Estimated by a model fitted to DFT

- Pm-3m TiTc(110) on Pm-3m LaPd3(110): ML-predicted r2SCAN+rVV10 separation work 3.94 J m-2